Machine-learning estimates.

Ca4Sb2Te (I-42d), at 300 K by ML-r²SCAN+rVV10 => ω at 90% κph accumulation 111 cm-1
ZnCaV2O7 (Pnma), at 300 K by ML-r2SCAN => ω at 90% κph accumulation 299 cm-1
Bi2Ga3S7 (Cmc21), at 300 K by ML-r²SCAN+rVV10 => ω at 90% κph accumulation 96 cm-1
Rb₆MnTe₄ (P6₃mc), at T = 300 K by ML-r²SCAN+rVV10 => ω at 90% κph accumulation 50.3 cm-1
CuInO(AsO₄) (Pnma), at T = 300 K by ML-r2SCAN => ω at 90% κph accumulation 163 cm-1
Mg₂CuF₆ (Pnnm), at T = 300 K by ML-r2SCAN => ω at 90% κph accumulation 214 cm-1
V₂O(PdO₃)₂ (P4₂/ncm), at T = 300 K by ML-r2SCAN => ω at 90% κph accumulation 210 cm-1
Ag₆TaNbS₈ (P4̄m2), at T = 300 K by ML-r²SCAN+rVV10 => ω at 90% κph accumulation 52.3 cm-1
TiSnO₃ (R3̄), at T = 300 K by ML-r²SCAN+rVV10 => ω at 90% κph accumulation 129 cm-1
Ge₃Zr₂O(PO₄)₆ (P3̄1c), at T = 300 K by ML-r2SCAN => ω at 90% κph accumulation 220 cm-1
AgFeCr₄S₈ (F4̄3m), at T = 300 K by ML-r2SCAN => ω at 90% κph accumulation 134 cm-1
Ag₆TaNbTe₈ (P4̄m2), at T = 300 K by ML-r²SCAN+rVV10 => ω at 90% κph accumulation 44.4 cm-1
LuScMo2O8F2 (P21/c), at 300 K by ML-r2SCAN => ω at 90% κph accumulation 253 cm-1
NaZn(CO₃)(OH) (Pc), at T = 300 K by ML-r2SCAN => ω at 90% κph accumulation 161 cm-1
Ba3SrSiPb4Se10 (P21), at 300 K by ML-r²SCAN+rVV10 => ω at 90% κph accumulation 88 cm-1
NbAg3Te2O2 (P-43m), at 300 K by ML-r²SCAN+rVV10 => ω at 90% κph accumulation 85 cm-1
BaV2(P2O7)2 (P-1), at 300 K by ML-r²SCAN+U => ω at 90% κph accumulation 298 cm-1
NaHoTiO₄ (Pnma), at T = 300 K by ML-r2SCAN => ω at 90% κph accumulation 179 cm-1
ZnGa2GeN4 (I-42m), at 300 K by ML-r2SCAN => ω at 90% κph accumulation 174 cm-1
AgZn₂AlTe₄ (I4̄2m), at T = 300 K by ML-r2SCAN => ω at 90% κph accumulation 65.9 cm-1
V₂Cu₆NiO₁₄ (P1̄), at T = 300 K by ML-r²SCAN+U => ω at 90% κph accumulation 184 cm-1
Sr₄ZnO₅ (R3m), at T = 300 K by ML-r2SCAN => ω at 90% κph accumulation 161 cm-1
Mn2Sc2S5 (P21), at 300 K by ML-r2SCAN => ω at 90% κph accumulation 142 cm-1
CoAl₂Se₄ (I4̄), at T = 300 K by ML-r²SCAN+rVV10 => ω at 90% κph accumulation 87 cm-1
BaCdS₂ (Pnma), at T = 300 K by ML-r2SCAN => ω at 90% κph accumulation 138 cm-1
K₄ThMo₄O₁₆ (I4₁/a), at T = 300 K by ML-r2SCAN => ω at 90% κph accumulation 161 cm-1
Sr₂MnGe₂O₈ (C2/m), at T = 300 K by ML-r²SCAN+U => ω at 90% κph accumulation 218 cm-1
MgTaSbO₆ (P1̄), at T = 300 K by ML-r²SCAN+U => ω at 90% κph accumulation 179 cm-1
MgNi₃O₄ (Cmmm), at T = 300 K by ML-r2SCAN => ω at 90% κph accumulation 235 cm-1
CuGaO(VO₄) (Pnma), at T = 300 K by ML-r2SCAN => ω at 90% κph accumulation 202 cm-1
Sr₃Si₂B₃O₁₀ (Cm), at T = 300 K by ML-r2SCAN => ω at 90% κph accumulation 175 cm-1
TiNb₃Se₆ (R3̄), at T = 300 K by ML-r²SCAN+U => ω at 90% κph accumulation 104 cm-1